Machine-learning estimates, not calculations

crystal & functional & W$_{sep}$ [J/m2] \\
\hline
orthorhombic CaZrO$_3$ (100) with a cubic Si (110) overlayer & ML-predicted r2SCAN+rVV10 & 1.92 \\
cubic TbHg (111) with a L12 VIr$_3$ (111) overlayer & ML-predicted r2SCAN+rVV10 & 3.68 \\
orthorhombic Sb$_2$S$_3$ (101) with an orthorhombic Rb$_2$Se$_3$ (010) overlayer & ML-predicted r2SCAN+rVV10 & 0.37 \\
rhombohedral SrSn$_2$As$_2$ (0001) with a hexagonal Hf (10-11) overlayer & ML-predicted r2SCAN+rVV10 & 1.71 \\